Properties predicted by machine learning for real and hypothetical materials (not simulated directly):

| crystal | symmetry | case | method | remark | result |
|---|---|---|---|---|---|
| PdSb2O6 | P-31m | - | ML-DFT (r2SCAN) | - | atomization energy per atom 4.2 eV atom⁻¹ |
| orthorhombic Fe3AgZn | Cmcm, no. 63 | - | ML-DFT (r2SCAN) | - | rms Fermi velocity ⟨v_F²⟩^(1/2) 6.0 ×10⁵ m/s |
| Y3Mg7Zn3In5Ni | P4/mmm | - | ML-DFT (r2SCAN) | - | −Re(ε)/Im(ε) at a wavelength of 633 nm 0.3 |
| Pt(001) on LiTaO3(10−10) (lithium niobate structure) | - | - | ML-r²SCAN+rVV10 | this method failed a lab check | equilibrium wetting angle θeq 121 deg |
| hexagonal MnRh3Ge2 | P63/mmc, no. 194 | - | ML-DFT (r2SCAN) | - | volume-specific absorption cross-section σ_abs/V of a small sphere in H₂O (700–1350 nm) 5.2 μm²/μm³ |
| tetragonal Sc4Zn2Ni13Ir3 | P4/mmm, no. 123 | - | ML-DFT (r2SCAN) | - | worst-axis resistivity scaling figure of merit ρ0 × λ 26 ×10⁻¹⁶ Ω m² |
| tetragonal Hf3Pt4Bi2Ga2 | I-42m, no. 121 | - | ML-DFT (r2SCAN) | - | predicted minimum direct band gap 0.8 eV |
| monoclinic Tl2FeAsO4 | P21/c, no. 14 | - | ML-r²SCAN shifted to the HSE06 gap | - | real refractive index (589 nm) 2.3 |
| MgAl2Ag2GeTe6 | Pmma | - | ML-DFT (r2SCAN) | - | atomization energy per atom 3.1 eV atom⁻¹ |
| hexagonal ZrAlRh6 | P63/mmc, no. 194 | - | ML-DFT (r2SCAN) | - | figure of merit ρλ along the optimal transport axis 9 ×10⁻¹⁶ Ω m² |
| orthorhombic BaAuGa3 | Cmcm, no. 63 | - | ML-DFT (r2SCAN) | - | reflectivity at 450 nm 50 % |
| monoclinic Cs2Cu2CrTe4 | C2/m, no. 12 | - | ML-r²SCAN+rVV10 | - | tensile modulus 38 GPa |
| monoclinic C6H24B2CrN2 | C2/c, no. 15 | vacancy on the N sublattice, in the growth limit that most favours this defect | ML-r²SCAN with HSE06 band edges | further charges may be stable | charge-state +1 formation energy (EF at the VB maximum) 1.1 eV |
| orthorhombic V3Ni2Ir3 | Immm, no. 71 | - | ML-DFT (r2SCAN) | - | worst-axis resistivity scaling figure of merit ρ0 × λ 19 ×10⁻¹⁶ Ω m² |
| rhombohedral La2(CrO4)3 | R-3c, no. 167 | neutral vacancy on the La sublattice, under lanthanum-rich conditions | ML-DFT (r2SCAN) | - | Δμ_tot 1.1 μ_B |
| orthorhombic Ca5HfIr6 | Cmmm, no. 65 | - | ML-DFT (r2SCAN) | - | reflectivity at 650 nm 61 % |